Output of a DFT surrogate for real and hypothetical materials (not simulated directly)

ML-r2SCAN+rVV10 gives amorphous Hf0.75Zn0.25O0.538N0.808 (remark: a learned potential made the glass) a formation energy relative to the pure elements of -2.18 eV per atom.

ML-r2SCAN+rVV10 predicts that amorphous 48.5SiO2–18.3La2O3–33.1TiO2 (mol%) (remark: a learned potential made the glass) has a formation energy relative to the pure elements of -3.35 eV per atom.

ML-r2SCAN+rVV10 gives amorphous Ge47La44Se9 (remark: a learned potential made the glass) a formation energy relative to the pure elements of -0.92 eV per atom.

ML-r2SCAN+rVV10 gives amorphous Sn53Al30Ga17 oxide (remark: a learned potential made the glass) a formation energy relative to the pure elements of -2.17 eV per atom.

ML-r2SCAN+rVV10 predicts that amorphous As21Ge6Se73 (remark: a learned potential made the glass) has a formation energy relative to the pure elements of -0.03 eV per atom.

ML-r2SCAN+rVV10 gives amorphous Ge12P9Se73Te6 (remark: a learned potential made the glass) a formation energy relative to the pure elements of -0.03 eV per atom.

ML-r2SCAN+rVV10 gives amorphous Ge48In8S19Te25 (remark: a learned potential made the glass) a formation energy relative to the pure elements of -0.05 eV per atom.

ML-r2SCAN+rVV10 gives amorphous Si7Te93 (remark: a learned potential made the glass) a formation energy relative to the pure elements of 0.11 eV per atom.

ML-r2SCAN+rVV10 predicts that amorphous 72.6ZnO–27.4Sc2O3 (mol%) (remark: a learned potential made the glass) has a formation energy relative to the pure elements of -2.61 eV per atom.

ML-r2SCAN+rVV10 gives amorphous 64HfO2–36WO3 (mol%) (remark: a learned potential made the glass) a formation energy relative to the pure elements of -3.07 eV per atom.

ML-r²SCAN predicts that amorphous Ni47Co23B22Zr8 (remark: a learned potential made the glass) has a formation energy relative to the pure elements of -0.14 eV per atom.

ML-r2SCAN+rVV10 gives amorphous Al0.66W0.34O1.462N0.365 (remark: a learned potential made the glass) a formation energy relative to the pure elements of -2.44 eV per atom.

ML-r²SCAN gives amorphous Ni75Si12B8Nb5 (remark: a learned potential made the glass) a formation energy relative to the pure elements of -0.20 eV per atom.

ML-r2SCAN+rVV10 predicts that amorphous Sb28Ga72 (remark: a learned potential made the glass) has a formation energy relative to the pure elements of 0.09 eV per atom.

ML-r2SCAN+rVV10 gives amorphous 58P2O5–42La2O3 (mol%) (remark: a learned potential made the glass) a formation energy relative to the pure elements of -3.06 eV per atom.

ML-r2SCAN+rVV10 gives amorphous 81HfO2–11.9Ta2O5–7.1Nb2O5 (mol%) (remark: a learned potential made the glass) a formation energy relative to the pure elements of -3.47 eV per atom.

ML-r2SCAN+rVV10 gives amorphous 53.8Bi2O3–46.2SrO (mol%) (remark: a learned potential made the glass) a formation energy relative to the pure elements of -1.72 eV per atom.

ML-r2SCAN+rVV10 predicts that amorphous 41.8Nb2O5–41.1GeO2–17TiO2 (mol%) (remark: a learned potential made the glass) has a formation energy relative to the pure elements of -2.58 eV per atom.

ML-r2SCAN+rVV10 gives amorphous Ge37Sn22Se41 (remark: a learned potential made the glass) a formation energy relative to the pure elements of -0.14 eV per atom.

ML-r²SCAN predicts that amorphous Fe95B5 (remark: a learned potential made the glass) has a formation energy relative to the pure elements of 0.11 eV per atom.

ML-r2SCAN+rVV10 predicts that amorphous B54Al34Y12 oxide (remark: a learned potential made the glass) has a formation energy relative to the pure elements of -2.95 eV per atom.

ML-r2SCAN+rVV10 gives amorphous Ge42Sc40S18 (remark: a learned potential made the glass) a formation energy relative to the pure elements of -0.88 eV per atom.

ML-r2SCAN+rVV10 predicts that amorphous Si38C43H19 (mass density 1.996 g cm⁻³) (remark: a learned potential made the glass) has a formation energy relative to the pure elements of 0.19 eV per atom.

ML-r2SCAN+rVV10 predicts that amorphous K15As5S48Te32 (remark: a learned potential made the glass) has a formation energy relative to the pure elements of -0.14 eV per atom.